Estimated by a model fitted to DFT

Within ML-estimated HSE, an interstitial hydrogen atom neighboring an interstitial fluorine atom in GaAs is found to have a binding energy (positive if they attract) (Fermi level at the conduction band's bottom) of 0.07 eV.

Within ML-predicted HSE, an oxygen interstitial neighboring lanthanum substituting for hafnium in monoclinic HfO2 is found to have a binding energy (positive if they attract) (between neutral defects) of 1.09 eV.

Zn on Al's site next to Zn on Al's site in wurtzite AlN (P63mc) was studied in estimated HSE, where its binding energy (positive if they attract) (Zn_Al(-1) + Zn_Al(0) → Zn_Al–Zn_Al(-1)) equals 0.26 eV.

Ba on Sn's site next to interstitial Co in rutile SnO2 (P42/mnm) was studied in estimated HSE, where its binding energy (positive if they attract) (Ba_Sn(0) + Co_i(+3) → Ba_Sn–Co_i(+3)) equals 1.07 eV.

Within estimated HSE, Zn on Cu's site next to a vacancy of O in Cu2O (Pn-3m) is found to have a binding energy (positive if they attract) (Zn_Cu(+1) + v_O(0) → Zn_Cu–v_O(+1)) of 0.21 eV.

Potassium substituting for germanium neighboring aluminum substituting for germanium in α-quartz GeO2 (#152) was studied in ML-HSE, where its binding energy (positive if they attract) (Fermi level at the conduction band's bottom) equals -1.68 eV.

Niobium substituting for aluminum neighboring fluorine substituting for oxygen in theta-Al2O3 was studied in ML-HSE, where its binding energy (positive if they attract) (F_O(+1) + Nb_Al(0) → F_O–Nb_Al(+1)) equals 0.33 eV.

Within ML-HSE, an interstitial carbon atom neighboring substitutional carbon in Ge is found to have a binding energy (positive if they attract) (between neutral defects) of 1.49 eV.

Within ML-estimated HSE, barium substituting for zirconium neighboring arsenic substituting for oxygen in monoclinic HfZrO4 (#7) (atomically ordered alloy) is found to have a binding energy (positive if they attract) (As_O(-1) + Ba_Zr(-2) → As_O–Ba_Zr(-3)) of -0.13 eV.

An interstitial vanadium atom neighboring an interstitial chromium atom in Si was studied in ML-HSE, where its binding energy (positive if they attract) (Cr_i(+1) + vanadium_i(+1) → Cr_i–vanadium_i(+2)) equals 0.33 eV.

Within estimated HSE, selenium substituting for oxygen neighboring phosphorus substituting for silicon in hafnon (HfSiO4) is found to have a binding energy (positive if they attract) (P_Si(+1) + Se_O(+2) → P_Si–Se_O(+3)) of -0.63 eV.

Within estimated HSE, scandium substituting for silicon neighboring fluorine substituting for oxygen in alpha-quartz SiO2 is found to have a binding energy (positive if they attract) (F_O(-1) + Sc_Si(-1) → F_O–Sc_Si(-2)) of -0.28 eV.

H on Si's site next to In on C's site in 4H-SiC (P63mc) was studied in surrogate HSE, where its binding energy (positive if they attract) (H_Si(-1) + In_C(+1) → H_Si–In_C(0)) equals 4.13 eV.

Selenium substituting for oxygen neighboring hafnium substituting for indium in monoclinic InGaZnO4 (#10) (atomically ordered alloy) was studied in ML-predicted HSE, where its binding energy (positive if they attract) (Hf_In(+1) + Se_O(0) → Hf_In–Se_O(+1)) equals -0.08 eV.

Within ML-predicted HSE, an interstitial vanadium atom neighboring beryllium substituting for zinc in zinc-blende ZnS (#216) is found to have a binding energy (positive if they attract) (between neutral defects) of 0.44 eV.

Silicon substituting for selenium neighboring gallium substituting for selenium in 2H-WSe2 was studied in ML-HSE, where its binding energy (positive if they attract) (Ga_Se(0) + Si_Se(-1) → Ga_Se–Si_Se(-1)) equals 0.82 eV.

Within surrogate HSE, antimony substituting for indium neighboring antisite oxygen on the indium sublattice in bixbyite In2O3 is found to have a binding energy (positive if they attract) (O_In(0) + Sb_In(+2) → O_In–Sb_In(+2)) of 0.7 eV.

Zinc substituting for indium neighboring niobium substituting for indium in InP was studied in ML-HSE, where its binding energy (positive if they attract) (Fermi level at the valence band's top) equals 0.59 eV.

Antimony substituting for zinc neighboring fluorine substituting for oxygen in ZnO was studied in ML-predicted HSE, where its binding energy (positive if they attract) (F_O(+1) + Sb_Zn(+3) → F_O–Sb_Zn(+4)) equals -1.63 eV.

Si on Ge's site next to interstitial N in zinc-blende SiGe (F-43m) (an ordered alloy) was studied in estimated HSE, where its binding energy (positive if they attract) (Si_Ge(0) + N_i(-1) → Si_Ge–N_i(-1)) equals 0.68 eV.

Within estimated HSE, an interstitial lithium atom neighboring bromine substituting for nitrogen in GaN is found to have a binding energy (positive if they attract) (Br_N(+2) + Li_i(+1) → Br_N–Li_i(+3)) of -0.78 eV.

Within surrogate HSE, tin substituting for silicon neighboring lanthanum substituting for silicon in β-Si3N4 (#176) is found to have a binding energy (positive if they attract) (between neutral defects) of 0.17 eV.

Within surrogate HSE, silicon substituting for oxygen neighboring iron substituting for yttrium in cubic Y2O3 is found to have a binding energy (positive if they attract) (Fe_Y(0) + Si_O(+6) → Fe_Y–Si_O(+6)) of 1.38 eV.

Mg on Ti's site next to interstitial Be in rutile TiO2 (P42/mnm) was studied in surrogate HSE, where its binding energy (positive if they attract) (Fermi level at mid-gap) equals 0.37 eV.

O on C's site next to interstitial C in C (Fd-3m) was studied in estimated HSE, where its binding energy (positive if they attract) (O_C(+1) + C_i(+1) → O_C–C_i(+2)) equals 3.81 eV.

Ge on La's site next to I on O's site in hexagonal La2O3 (P-3m1) was studied in ML-estimated HSE, where its binding energy (positive if they attract) (Ge_La(+1) + I_O(+3) → Ge_La–I_O(+4)) equals 0.94 eV.

Within surrogate HSE, tantalum substituting for aluminum neighboring sulfur substituting for arsenic in AlAs is found to have a binding energy (positive if they attract) (between neutral defects) of 0.59 eV.

Tin substituting for zirconium neighboring lanthanum substituting for zirconium in monoclinic ZrO2 (#14) was studied in ML-estimated HSE, where its binding energy (positive if they attract) (La_Zr(+1) + Sn_Zr(0) → La_Zr–Sn_Zr(+1)) equals 0.48 eV.

An interstitial nickel atom neighboring tantalum substituting for gallium in GaSb was studied in ML-estimated HSE, where its binding energy (positive if they attract) (Fermi level at the valence band's top) equals 0.12 eV.

Within ML-estimated HSE, tin substituting for gallium neighboring manganese substituting for gallium in beta-Ga2O3 is found to have a binding energy (positive if they attract) (Fermi level at the host's own trapped hole's level) of -0.65 eV.

A missing cerium atom neighboring scandium substituting for cerium in fluorite CeO2 was studied in estimated HSE, where its binding energy (positive if they attract) (Sc_Ce(-1) + v_Ce(-1) → Sc_Ce–v_Ce(-2)) equals 0.54 eV.

Phosphorus substituting for silicon neighboring chlorine substituting for nitrogen in sinoite (Si2N2O) was studied in surrogate HSE, where its binding energy (positive if they attract) (Cl_N(0) + P_Si(+1) → Cl_N–P_Si(+1)) equals 1.67 eV.